Surrogate-model predictions

surrogate HSE06 predicts that a single Ru atom replacing Si and the As-on-Si substitution on neighbouring sites in 4H-SiC [P63mc] (remark: shallow levels aren't counted) has a transition level for 0/-1 relative to the VBM of 3.12 eV.